Estimates for ideal, clean interfaces

crystal & method & remark & interfacial work of separation [J m⁻²] \\
\hline
orthorhombic BaCeO3(001)/cubic CaSe(100) interface & estimated r2SCAN+rVV10 & - & 0.79 \\
Pt3Sn(111) on V-ended V3Si(111) (A15 structure) & estimated r2SCAN+rVV10 & this method has passed no lab check, and failed one on pairs that react & 4.24 \\